Every entry in this file is a machine-learned estimate of what the listed functional would return, not a calculated or measured result. Some random noise has been added.

The ML-predicted HSE06 prediction for the neutral-state binding energy of interstitial W paired with a single Pd atom replacing Si at nearest-neighbour distance in SiGe (F-43m) is about 2.3 eV.
Q: What is the ML-predicted HSE06 pair binding energy (neutral charge states, negative if unbound) for Ag at a site normally held by Si and Pt occupying one Ge site side by side in SiGe (F-43m)? A: 0.21 eV.
In this work, the complex binding energy (sum of the two neutral formation energies minus that of the neutral pair) for substitutional Sc on the Ge site directly beside Au at an interstitial site in SiGe, ordered as zinc blende (the real alloy is random) at the ML-predicted HSE06 level is about 2.66 eV.
For the Na_i defect held at a vacant site bordered by three Te in substitutional positions in Ge (Fd-3m) (remark: all defects neutral), the binding energy of the added interstitial at the ML-predicted HSE06 level of theory is 0.6 eV.
The ML-predicted HSE06 result for the binding energy (neutral pair relative to its separate neutral parts, positive if bound) of Cr at a site normally held by Ge directly beside a single F atom replacing Si in SiGe is 2.0 eV.
The ML-predicted HSE06 value of the binding energy (neutral pair relative to its separate neutral parts, positive if bound) for the W interstitial immediately neighbouring Te occupying one Ge site in germanium is about 0.5 eV.
At the ML-predicted HSE06 level, the incremental binding energy (separate cluster and interstitial minus the combined complex, all neutral) for the Ru interstitial bound to the dopant-decorated vacancy SeV in silicon is about 3.9 eV.
The predicted binding energy (neutral pair relative to its separate neutral parts, positive if bound) for SiGe (F-43m) containing one Ba atom in place of a host Ge atom and one Ag atom in an interstitial position as nearest neighbours, using ML-predicted HSE06, is about 2.77 eV.
[ML-predicted HSE06] The pair binding strength (energy by which the neutral pair lies below its separate neutral constituents) for Fe substituting for Ge directly beside a single Mn atom replacing Si in SiGe is about 1.80 eV.
We consider one Li atom in an interstitial position held at a cluster of one In substituted next to a vacancy in germanium, for which the ML-predicted HSE06 capture energy (drop in energy on adding one neutral interstitial to the neutral cluster) is 1.2 eV.
At the ML-predicted HSE06 level, the pairwise binding energy for a pair of adjacent defects in SiGe comprising the Pd_i defect and the W interstitial (remark: all defects neutral) is 0.7 eV.
The ML-predicted HSE06 functional places the interstitial detachment energy (cost of moving the added interstitial far from the cluster, all species neutral) for Al at an interstitial site added to the Se4V cluster in Ge at about 1.5 eV.
